Machine-learning estimates, not calculations

{"formula": "θ-Al2O3", "sg": "C2/m", "case": "Cl on O's site next to F on O's site", "xc": "ML-estimated HSE", "pair binding energy (isolated defects minus complex) for Cl_O^{1+} + F_O^{1-} -> (Cl_O–F_O)^{0} [eV]": 1.4}
{"formula": "HfO2", "sg": "Pca21", "case": "Ca on Hf's site next to Cd on Hf's site", "xc": "estimated HSE", "pair binding energy (isolated defects minus complex) for Ca_Hf^{0} + Cd_Hf^{1-} -> (Ca_Hf–Cd_Hf)^{1-} [eV]": 0.88}
{"formula": "IGZO", "sg": "P2/m, No. 10", "case": "Mg_Zn-Sr_Zn complex, ordered arrangement of the alloy atoms", "xc": "ML-predicted HSE", "pair binding energy (isolated defects minus complex) for Mg_Zn^{0} + Sr_Zn^{2+} -> (Mg_Zn–Sr_Zn)^{2+} [eV]": 0.04}
{"formula": "diamond cubic Si", "sg": "Fd-3m", "case": "Bi on Si's site next to interstitial Cl", "xc": "surrogate HSE", "pair binding energy (isolated defects minus complex) for Bi_Si^{0} + Cl_i^{0} -> (Bi_Si–Cl_i)^{0} [eV]": 0.58}
{"formula": "tetragonal stannous oxide", "case": "Sc_Sn-V_Sn complex", "xc": "ML-predicted HSE", "pair binding energy (isolated defects minus complex) for E_F at the CBM [eV]": 0.11}
{"formula": "hexagonal boron nitride", "case": "Ca_B-P_N complex", "xc": "surrogate HSE", "pair binding energy (isolated defects minus complex) for E_F at the VBM [eV]": 3.78}
{"formula": "cubic yttria", "case": "V_Y-Co_i complex", "xc": "ML-predicted HSE", "pair binding energy (isolated defects minus complex) for V_Y^{2-} + Co_i^{2+} -> (V_Y–Co_i)^{0} [eV]": 3.78}
{"formula": "magnesia", "case": "Cl_O-V_Mg complex", "xc": "surrogate HSE", "pair binding energy (isolated defects minus complex) for E_F at the CBM [eV]": 2.06}
{"formula": "beta-gallium(III) oxide", "sg": "C2/m, No. 12", "case": "Ca_Ga-Na_i complex", "xc": "ML-estimated HSE", "pair binding energy (isolated defects minus complex) for E_F at midgap [eV]": 0.58}
{"formula": "sinoite (disilicon dinitride oxide)", "case": "C_N-Li_Si complex", "xc": "surrogate HSE", "pair binding energy (isolated defects minus complex) for neutral pair from neutral constituents [eV]": 1.72}
{"formula": "wurtzite GaN", "sg": "P63mc", "case": "Ge on Ga's site next to Mn on Ga's site", "xc": "ML-predicted HSE", "pair binding energy (isolated defects minus complex) for E_F at the VBM [eV]": -0.79}
{"formula": "4H-silicon carbide", "case": "Cl_Si-Ti_Si complex", "xc": "surrogate HSE", "pair binding energy (isolated defects minus complex) for Cl_Si^{0} + Ti_Si^{0} -> (Cl_Si–Ti_Si)^{0} [eV]": 0.55}
{"formula": "bixbyite In2O3", "sg": "Ia-3", "case": "F on O's site next to interstitial Co", "xc": "ML-predicted HSE", "pair binding energy (isolated defects minus complex) for F_O^{1+} + Co_i^{1+} -> (F_O–Co_i)^{2+} [eV]": -0.33}
{"formula": "ordered Hf0.5Zr0.5O2", "sg": "Pc, No. 7", "case": "Ba_Hf-Cd_Hf complex, ordered arrangement of the alloy atoms", "xc": "ML-predicted HSE", "pair binding energy (isolated defects minus complex) for Ba_Hf^{0} + Cd_Hf^{2-} -> (Ba_Hf–Cd_Hf)^{2-} [eV]": 0.93}
{"formula": "gallium(III) arsenide", "case": "Sr_Ga-Li_i complex", "xc": "ML-predicted HSE", "pair binding energy (isolated defects minus complex) for Sr_Ga^{1-} + Li_i^{1+} -> (Sr_Ga–Li_i)^{0} [eV]": 0.49}
{"formula": "CuAu-I ordered In0.5Ga0.5As", "case": "B_Ga-H_i complex, ordered arrangement of the alloy atoms", "xc": "ML-estimated HSE", "pair binding energy (isolated defects minus complex) for E_F at the VBM [eV]": 0.35}